# Surrogate-model predictions for possibly hypothetical materials (not simulated directly)

Er2SbOsAuS3 (No. 46) was studied in ML-DFT-r2SCAN, where its vibrational free energy (298 K) equals -28 meV/atom.